Machine-learning estimates for real and hypothetical materials

[ML-r²SCAN] LaAu5Ga2Sn [P4/mmm]: plasma frequency = 5.28 eV
[ML-r²SCAN] Zn2Cu3Pd6Au [P4/mmm]: plasma frequency = 5.64 eV
[ML-r²SCAN] MoIrRh12Au4 [R3m]: plasma frequency = 4.82 eV
[ML-r²SCAN] Ta10C7 [C2/m]: plasma frequency = 2.99 eV
[ML-r²SCAN] TiGe12Pt2W3 [C2/m]: plasma frequency = 2.25 eV
[ML-r²SCAN] Ca2Zn6SnIr4 [Cmcm]: plasma frequency = 3.43 eV
[ML-r²SCAN] FeNiAs4 [P2/m]: plasma frequency = 2.91 eV
[ML-r²SCAN] Ca3Zn2N [P4132]: plasma frequency = 2.24 eV